Estimated by a model fitted to DFT

Crystal	Functional	Remark	Work of separation [J/m²]
TaSb₂(201̄)/tetragonal MoO₂(101) interface	surrogate r²SCAN+rVV10	-	1.22
Im-3m Fe(100) on Pm-3m BaSnO3(110)	surrogate r²SCAN+rVV10	this method failed a lab check: work of separation	2.19